| Crystal | Space group | Case | Theory | Remark | Result |
|---|---|---|---|---|---|
| tetragonal Co | I4/mmm, no. 139 | isolated La solute atom | ML-r²SCAN | - | heat of solution from its element 3.57 eV |
| non-crystalline Se-S-Si-As (39 at.% S, 9 at.% Si and 7 at.% As, balance Se) | - | - | ML-r2SCAN+D3 | a learned potential made the glass | formation energy -0.10 eV/atom |
| C6H14CrN8O14 | P-1 | - | ML-r2SCAN+rVV10 | - | formation energy -0.52 eV per atom |
| C28H26Mn2N4O10 | P-1 | - | ML-r2SCAN+rVV10 | - | electron effective mass 6.4 electron masses |
| hexagonal ScSe(11-21) surface | P-6m2, no. 187 | - | ML-r2SCAN+rVV10 | - | surface energy 1.08 J/m² |
| largely disordered PbZn/amorphous Al2O3 interface | - | - | ML-r²SCAN | a learned potential made the glass; this method failed a lab check | effective work function 3.95 eV |
| tetragonal Sr5As2OS | P4/mmm, no. 123 | - | ML-r2SCAN+rVV10 | - | hole mass 0.53 m_e |
| Sr3Sc3As5 | R3m | - | ML-r²SCAN | - | formation energy -1.37 eV per atom |